Approximate values: calculated results with some random noise added.

Approximate HSE06 puts the interface segregation energy E$_{seg}$ with respect to bulk Si for an interstitial Na atom at the Si$_{0.75}$Ge$_{0.25}$-on-Si(110) interface (1.19×10¹⁴/cm²) (remark: the alloy is an ordered stand-in) at -0.15 eV.
For Te replacing Ge or Si at the interface between Si$_{0.5}$Ge$_{0.5}$ and the Si(111) substrate (1.95×10¹⁴/cm²) (remark: the alloy is an ordered stand-in), the segregation energy from bulk Si$_{0.5}$Ge$_{0.5}$ expected from approximate r²SCAN is -0.2 eV.
Next is the In$_{0.5}$Al$_{0.5}$As/InP(001) heterojunction with an interfacial F interstitial (1.43×10¹⁴/cm²), where approximate r²SCAN puts the segregation energy from bulk In$_{0.5}$Al$_{0.5}$As at -0.04 eV.
Next is C in place of Ge or Si at the interface of Ge on Si0.25Ge0.75(001) (1.59×10¹⁴ per cm²) (remark: the alloy is an ordered stand-in), where approximate HSE06 puts the segregation energy from bulk Si$_{0.25}$Ge$_{0.75}$ at 0.00 eV.
Here the interface segregation energy E$_{seg}$ with respect to bulk Si for an interstitial Li atom at the Si$_{0.5}$Ge$_{0.5}$-on-Si(111) interface (1.95×10¹⁴/cm²) (remark: the alloy is an ordered stand-in) is given by approximate HSE06 as about 0.07 eV.
We consider In in place of Ge or Si at the interface of Ge on Si(110) (1.59×10¹⁴ per cm²), for which the approximate HSE06 interface segregation energy E$_{seg}$ with respect to bulk Si is about -0.42 eV.
Property: segregation energy from bulk In$_{0.5}$Al$_{0.5}$As; system: Bi in place of As at the interface of In0.5Al0.5As on In0.5Ga0.5As(001) (1.44×10¹⁴ per cm²); approximate HSE06 value: -0.15 eV.
For the Sn-for-Ga or Sn-for-In substitution at the heterointerface of In$_{0.5}$Ga$_{0.5}$As on (001)-oriented InP (0.72×10¹⁴/cm²), the approximate r²SCAN segregation energy from bulk In$_{0.5}$Ga$_{0.5}$As is 0.0 eV.
Within the approximate r²SCAN approximation, the segregation energy from bulk Si$_{0.5}$Ge$_{0.5}$ for Al replacing Ge or Si at the interface between Si$_{0.5}$Ge$_{0.5}$ and the Si(110) substrate (0.6×10¹⁴/cm²) (remark: the alloy is an ordered stand-in) takes the value 0.03 eV.
Our approximate r²SCAN estimate of the segregation energy from bulk In$_{0.5}$Ga$_{0.5}$As for In$_{0.5}$Al$_{0.5}$As on (001) In$_{0.5}$Ga$_{0.5}$As with P substitution for As at the interface (0.72×10¹⁴/cm²) is 0.0 eV.
The table lists the approximate HSE06 segregation energy from bulk GaAs for Ge in place of Ga or In at the interface of In0.5Ga0.5P on GaAs(001) (1.56×10¹⁴ per cm²) as 0.00 eV.
Checked the approximate r²SCAN segregation energy from bulk Si$_{0.5}$Ge$_{0.5}$ for S replacing Ge or Si at the interface between Si$_{0.5}$Ge$_{0.5}$ and the Si(001) substrate (0.84×10¹⁴/cm²) (remark: the alloy is an ordered stand-in) and got about -0.06 eV.
Here the segregation energy from bulk Al$_{0.25}$Ga$_{0.75}$N for the Be-for-Al or Be-for-Ga substitution at the heterointerface of Al$_{0.25}$Ga$_{0.75}$N on (0001)-oriented GaN (2.85×10¹⁴/cm²) is given by approximate HSE06 as about -0.08 eV.
Going by approximate r²SCAN, the interface segregation energy E$_{seg}$ with respect to bulk Si for Be incorporated on Ge or Si sites at the boundary between the Ge layer and the underlying Si(110) (1.59×10¹⁴/cm²) should be -1.15 eV.
The approximate r²SCAN prediction for the segregation energy from bulk In$_{0.5}$Ga$_{0.5}$P of the C-for-As or C-for-P substitution at the heterointerface of In$_{0.5}$Ga$_{0.5}$P on (001)-oriented GaAs (0.78×10¹⁴/cm²) is about -0.22 eV.
Note that the approximate HSE06 segregation energy from bulk GaN for the Al$_{0.25}$Ga$_{0.75}$N/GaN(0001) heterojunction with an interfacial H interstitial (2.85×10¹⁴/cm²) is about -0.01 eV.
